Surrogate-model predictions

Compound, Functional, Remark, Ideal work of separation [J/m2]
film of MoN(101̄0) [P6₃mc] on AgAuF₄(100) [I4/mcm], ML-estimated r2SCAN+rVV10, this method failed a lab check: work of separation, 3.3
film of Ag(111) [Fm3̄m] on LiPd(101̄0) [P6̄m2], ML-estimated r2SCAN+rVV10, -, 2.4
film of KAuO₂(011) [Pmmm] on BeS(111)B [F4̄3m], ML-estimated r2SCAN+rVV10, -, 1.3
Fd-3m LaNi2(100) on Cmcm LaRh(010), ML-estimated r2SCAN+rVV10, -, 1.9
interface between Hf(0001) and TiSi-terminated Ti₅Si₃(0001) (Mn5Si3 structure), ML-estimated r2SCAN+rVV10, "this method has passed no lab check, and failed one on pairs that react", 3.7
film of KSmS₂(101̄4) [R3̄m] on BaZnF₄(010) [Cmc2₁], ML-estimated r2SCAN+rVV10, -, 0.7
film of TiTc(111) [Pm3̄m] on Ag₃Sn(001) [Pmmn], ML-estimated r2SCAN+rVV10, -, 3.1
P63/mmc C(0001) on P3121 B2O3(01-11), ML-estimated r2SCAN+rVV10, this method failed a lab check: work of separation, 0.3
film of Ir(110) [Fm3̄m] on CuScO₂(112̄2) [P6₃/mmc], ML-estimated r2SCAN+rVV10, this method failed a lab check: work of separation, 2.6
Pm-3m YPt3(111) on Fm-3m KI(100), ML-estimated r2SCAN+rVV10, this method failed a lab check: work of separation, 0.7
film of Ti₃AlN(100) [Pm3̄m] on Cu₁₅Si₄(100) [I4̄3d], ML-estimated r2SCAN+rVV10, -, 3.1
P4/mmm MnGa(001) on Pnma BaBr2(101), ML-estimated r2SCAN+rVV10, this method failed a lab check: work of separation, 0.5
film of GeTe(112̄0) [R3m] on MgGeN₂(100) [Pna2₁], ML-estimated r2SCAN+rVV10, -, 1
film of Hf₂S(101̄0) [P6₃/mmc] on SrF₂(110) [Fm3̄m], ML-estimated r2SCAN+rVV10, this method failed a lab check: work of separation, 0.6
film of MoS₂(0001) [P6₃/mmc] on NiTiO₃(0001) [R3̄], ML-estimated r2SCAN+rVV10, -, 0.6
P213 PtAl(100) on I4/mmm WSi2(001), ML-estimated r2SCAN+rVV10, -, 2.9